Estimates from a network trained on simulations for real and hypothetical materials (not calculations):

Calculations on Ba3AlGe4O12 in P4/mmm with ML-HSE06 yield a predicted band gap of 0.00 eV. Calculations on LuBO3 in P212121 with ML-HSE06+D3 yield a predicted band gap of 7.04 eV. Calculations on GaSeH in P213 with ML-DD-RSH-CAM with spin-orbit coupling yield a predicted band gap of 3.48 eV. With ML-HSE06, we obtain for OsAs2Se in P1 a predicted band gap of 0.78 eV. With ML-HSE06, we obtain for Li3CaTc3TeO12 in P21 a predicted band gap of 2.87 eV. Calculations on Pb2Sc2O7 in Fd-3m with ML-DD-r²SCANH with spin-orbit coupling yield a predicted band gap of 2.71 eV. Calculations on AlTe6 in P21/m with ML-HSE06 yield a predicted band gap of 0.00 eV. With ML-GW (G₀W₀@r²SCAN), we obtain for SrCaH4S4 in Pnnm a predicted band gap of 5.94 eV. Calculations on TlAgCaBaSe4 in I-4 with ML-HSE06 yield a predicted band gap of 1.37 eV. Calculations on Cu2V3Sb(PO4)6 in P1 with ML-HSE06 yield a predicted band gap of 0.98 eV. With ML-HSE06, we obtain for Cs2AgPuI6 in C2/m a predicted band gap of 2.80 eV. Calculations on Ca9Mo4Pb3O24 in P-1 with ML-DD-r²SCANH with spin-orbit coupling yield a predicted band gap of 3.40 eV. Calculations on Cd2AuGaSe2S2 in P4mm with ML-HSE06 yield a predicted band gap of 0.92 eV. Calculations on C7H9SiO2 in P-1 with ML-HSE06 yield a predicted band gap of 4.10 eV. Calculations on NaAgMnTe2 in P3m1 with ML-HSE06 yield a predicted band gap of 1.87 eV. Calculations on Cd2ZnGaSi2As5S in P1 with ML-DD-r²SCANH with spin-orbit coupling yield a predicted band gap of 1.78 eV. With ML-HSE06, we obtain for Co2SbTe3 in Pm a predicted band gap of 0.00 eV. With ML-HSE06, we obtain for Ni2IrPt2 in C2/m a predicted band gap of 0.00 eV. With ML-HSE06, we obtain for FeTeBr6 in P-31m a predicted band gap of 2.42 eV. With ML-GW (G₀W₀@r²SCAN), we obtain for IrSi7 in P-43m a predicted band gap of 0.24 eV. Calculations on ZnSrLa4O8 in R3m with ML-HSE06 yield a predicted band gap of 4.39 eV. With ML-HSE06, we obtain for Cu10W8B29 in Fmm2 a predicted band gap of 0.00 eV. Calculations on Sr(AsF3)(AsF6)2 in P212121 with ML-HSE06 yield a predicted band gap of 7.37 eV. With ML-HSE06, we obtain for BaLu2ZnO5 in Pnma a predicted band gap of 4.67 eV. Calculations on Th2Mo2O7 in Fd-3m with ML-HSE06 yield a predicted band gap of 2.58 eV. Calculations on AlNbMoO7 in C2/m with ML-HSE06 yield a predicted band gap of 3.80 eV. With an ML model of an optimally tuned hybrid with spin-orbit coupling, we obtain for CdCoS2 in Pna21 a predicted band gap of 2.80 eV. Calculations on BiHf7Si7BO32 in P-42m with ML-HSE06 yield a predicted band gap of 2.55 eV. With ML-QSGW, we obtain for DyAs3S18 in P31m (remark: 4f levels left out) a predicted band gap of 3.95 eV. With ML-HSE06, we obtain for CuUO2(TeO3)2 in R-3c a predicted band gap of 3.06 eV. With ML-HSE06, we obtain for CsZn2NpO5 in Immm a predicted band gap of 2.94 eV. Calculations on C22H28Cl6O2Sn2 in P-1 with ML-HSE06 yield a predicted band gap of 3.61 eV.